K3CdH5 (space group I4/mcm) was studied in ML-hybrid DFT (HSE06), where its predicted band-gap energy equals 4.27 eV.
Within ML-hybrid DFT (HSE06), the (10-1) surface of Ba3P14 (space group P21/c) (from the bulk band edges) is found to have an ionisation energy of 4.86 eV.
Ho2ScTaO6 (space group P21/c) was studied in ML-DFT (r2SCAN), where its formation energy equals -3.54 eV per atom.
Within ML-r²SCAN+rVV10, In2Hg5Pb3S10 (space group P2_1) is found to have a shear modulus μ of 13.9 GPa.
Within ML-r²SCAN with HSE06 band edges, the Ge_Ti defect in CaTiGeO5 (space group C2/c) (in the growth that favours it most) (remark: further charges may be stable) is found to have a formation energy for EF in the middle of the band gap of 0.12 eV.
Cu2Pd5 (space group I4/mmm) was studied in ML-DFT (r2SCAN), where its bulk elastic modulus equals 178 GPa.
Within ML-DFT (r2SCAN), PdIr2GaSi(103) (space group P4/nmm) is found to have a vacuum work function of 4.93 eV.
LuOF (space group P4/nmm) was studied in ML-hybrid DFT (HSE06), where its clamped-ion dielectric permittivity ε(∞) equals 3.19.